Li4Ni3Sn5O16 (P2/m)
functional: ML-r2SCAN+U
shear modulus: 62 GPa

La4FeSb2Se5S5 (I4/m), (101) surface, from the bulk band edges
functional: ML-r²SCAN
ionization potential: 4.89 eV